Surrogate-model predictions

Q: What does ML-predicted r2SCAN+rVV10 give for cubic Co2MnSn(111) on top of cubic Al(111)?
A: The work of separation is 3.95 J m-2.

Task: estimate the ML-predicted r2SCAN+rVV10 result for cubic MgAu(111) on top of orthorhombic Cu3Sn(100).
Answer: work of separation 1.9 J m-2

Task: estimate the ML-predicted r2SCAN+rVV10 result for monoclinic TaSb2(10-1) on top of cubic HfW2(111).
Answer: work of separation 3.01 J m-2

Task: estimate the ML-predicted r2SCAN+rVV10 result for cubic Ac(111) on top of rhombohedral TlSbTe2(0001) (remark: this method failed a lab check: work of separation).
Answer: work of separation 1.28 J m-2

Task: estimate the ML-predicted r2SCAN+rVV10 result for Y(0001) on NaTaO3(010) (orthorhombic perovskite structure) (remark: this method failed a lab check: a work of adhesion's change between two substrates).
Answer: work of separation 1.25 J m-2

Q: What does ML-predicted r2SCAN+rVV10 give for rhombohedral Ni3C(01-12) on top of tetragonal NbPd3(101)?
A: The work of separation is 5.25 J m-2.

Task: estimate the ML-predicted r2SCAN+rVV10 result for Fd-3m LaMg2(110) on Pm-3m Fe4N(110).
Answer: work of separation 2.5 J m-2

Task: estimate the ML-predicted r2SCAN+rVV10 result for orthorhombic YGe3(001) on top of rhombohedral MgAl2Se4(0001) (remark: this method failed a lab check: work of separation).
Answer: work of separation 0.41 J m-2

Task: estimate the ML-predicted r2SCAN+rVV10 result for orthorhombic Cs2P3(111) on top of cubic BaS(100).
Answer: work of separation 0.27 J m-2

Q: What does ML-predicted r2SCAN+rVV10 give for hexagonal TiB2(0001) on top of rhombohedral LaAlO3(10-11) (remark: this method failed a lab check: work of separation)?
A: The work of separation is 2.11 J m-2.

Q: What does ML-predicted r2SCAN+rVV10 give for cubic HoTl(111) on top of rhombohedral PtTe(0001)?
A: The work of separation is 1.8 J m-2.

Task: estimate the ML-predicted r2SCAN+rVV10 result for cubic NdHg(100) on top of cubic InTe(100).
Answer: work of separation 1.73 J m-2

Q: What does ML-predicted r2SCAN+rVV10 give for P-3m1 Ag2F(10-10) on Pnma NaMgF3(001) (remark: this method failed a lab check: work of separation)?
A: The work of separation is 0.91 J m-2.

Q: What does ML-predicted r2SCAN+rVV10 give for rhombohedral PtCoO2(11-20) on top of orthorhombic Sb2Se3(100) (remark: this method failed a lab check: work of separation)?
A: The work of separation is 1.13 J m-2.

Task: estimate the ML-predicted r2SCAN+rVV10 result for trigonal IrGe4(0001) on top of orthorhombic TlF(001) (remark: this method failed a lab check: work of separation).
Answer: work of separation 0.65 J m-2

Q: What does ML-predicted r2SCAN+rVV10 give for C2/m CuAl(001) on P4/nmm BaHfN2(001) (remark: this method failed a lab check: work of separation)?
A: The work of separation is 1.28 J m-2.

Task: estimate the ML-predicted r2SCAN+rVV10 result for cubic RuAl(100) on top of cubic ZrCoBi(100) (remark: this method failed a lab check: work of separation).
Answer: work of separation 3.9 J m-2

Q: What does ML-predicted r2SCAN+rVV10 give for Pm-3m YAg(111) on I-42d ZnCN2(110) (remark: this method failed a lab check: work of separation)?
A: The work of separation is 1.53 J m-2.

Q: What does ML-predicted r2SCAN+rVV10 give for cubic LuIr2(111) on top of hexagonal V2AlC(0001)?
A: The work of separation is 5.38 J m-2.

Task: estimate the ML-predicted r2SCAN+rVV10 result for cubic InP(110) on top of monoclinic InTaO4(110).
Answer: work of separation 0.8 J m-2

Task: estimate the ML-predicted r2SCAN+rVV10 result for Pm-3m RuAl(100) on I-42m Cu2CdSiTe4(110) (remark: this method failed a lab check: work of separation).
Answer: work of separation 3.4 J m-2

Task: estimate the ML-predicted r2SCAN+rVV10 result for cubic HfB12(111) on top of hexagonal NiSb(0001).
Answer: work of separation 4.07 J m-2

Task: estimate the ML-predicted r2SCAN+rVV10 result for orthorhombic Fe3Al2Si4(010) on top of rhombohedral PdCoO2(0001).
Answer: work of separation 5.19 J m-2

Q: What does ML-predicted r2SCAN+rVV10 give for tetragonal MnPt(101) on top of tetragonal TiAl3(101)?
A: The work of separation is 3.51 J m-2.

Q: What does ML-predicted r2SCAN+rVV10 give for orthorhombic ScGe(111) on top of tetragonal BaCu2O2(100) (remark: this method failed a lab check: work of separation)?
A: The work of separation is 1.33 J m-2.

Task: estimate the ML-predicted r2SCAN+rVV10 result for cubic Cu(110) on top of hexagonal MoC(11-20).
Answer: work of separation 3.31 J m-2

Task: estimate the ML-predicted r2SCAN+rVV10 result for Im-3m Mo(110) on P42/mnm MgF2(100) (remark: this method failed a lab check: work of separation).
Answer: work of separation 0.67 J m-2

Q: What does ML-predicted r2SCAN+rVV10 give for orthorhombic Ca3GeO(110) on top of cubic C(111)?
A: The work of separation is 2.66 J m-2.

Task: estimate the ML-predicted r2SCAN+rVV10 result for Pnnm OsP2(010) on Pca21 HfO2(210).
Answer: work of separation 1.28 J m-2

Q: What does ML-predicted r2SCAN+rVV10 give for cubic Al(110) on top of rhombohedral KDyS2(10-14) (remark: this method failed a lab check: work of separation)?
A: The work of separation is 0.83 J m-2.

Task: estimate the ML-predicted r2SCAN+rVV10 result for cubic LaCd(111) on top of rhombohedral Ba3V2O8(0001) (remark: this method failed a lab check: work of separation).
Answer: work of separation 1.32 J m-2

Task: estimate the ML-predicted r2SCAN+rVV10 result for hexagonal ThIr5(0001) on top of trigonal SrGeTeO6(11-20) (remark: this method failed a lab check: work of separation).
Answer: work of separation 2.88 J m-2